Approximate values from a learned model for real and hypothetical materials (not first-principles results)

We ran ML-r2SCAN with hybrid band edges on the amorphous Ga0.7Hf0.3O1.65/1L-MoS2 insulator-semiconductor interface (remark: a learned potential made the glass; this method failed a lab check) and found that its CBM of Ga0.7Hf0.3O1.65 relative to MoS2 is 0.9 eV.

When a (102)-oriented surface of silver zinc phosphate (#4) (from the bulk band edges) is calculated with ML-HSE06 hybrid DFT, the IP is 7.6 eV.

We ran ML-r2SCAN+rVV10 on SrCa2S3 (P-3m1) (remark: without LO-TO splitting) and found that its highest-frequency Γ mode without LO–TO splitting is 309 cm⁻¹.

We ran ML-r2SCAN, without spin-orbit coupling, over all directions on W2Ba5N7 (#2) and found that its average electron effective mass is 1.5 m_0.

We ran ML-r2SCAN meta-GGA on Sc2HgSe3 (#194) and found that its ΔH_f is -1.6 eV/atom.

We ran ML-r2SCAN meta-GGA on a film of europium disilicide on AlGaAs2(001) and found that its interface energy per unit area is -0.2 J/m².

When Ni6Sr5C4 (#12) is calculated with ML-r2SCAN meta-GGA, the predicted bandgap is 0.0 eV.

When LuNdO3 (#62) is calculated with ML-r2SCAN and HSE06, the high-frequency dielectric constant is 4.1.